Li3K9Sb4Br24 (P21/c) by ML-r2SCAN+rVV10 -> hole effective mass along the c axis 3.7 m_e
AgYSe2 (P212121) by ML-r2SCAN+rVV10 -> hole effective mass along the c axis 0.72 m_e
OH2N5K (Pnma) by ML-r2SCAN+rVV10 -> hole effective mass along the c axis 13.9 m_e
MgLiH3 (Pmmn) by ML-r²SCAN -> hole effective mass along the c axis 1.39 m_e
GaIn3Na14RbP9 (Pnma) by ML-r²SCAN -> hole effective mass along the c axis 1.97 m_e
CaBa3P2N6 (P-3m1) by ML-r²SCAN -> hole effective mass along the c axis 5.0 m_e
Mn3MoO4I2 (Amm2) by ML-r²SCAN -> hole effective mass along the c axis 7.2 m_e
BeAsH (Pmc21) by ML-r²SCAN -> hole effective mass along the c axis 1.26 m_e
Sr5Sb2O2 (C2/m) by ML-r2SCAN+rVV10 -> hole effective mass along the c axis 0.60 m_e
Sc3TeBr7 (P3m1) by ML-r2SCAN+U+rVV10 -> hole effective mass along the c axis 3.2 m_e
CaTeO4 (P-4) by ML-r²SCAN -> hole effective mass along the c axis 11.5 m_e
VCdTlCl6 (C2/c) by ML-r2SCAN+U+rVV10 -> hole effective mass along the c axis 4.4 m_e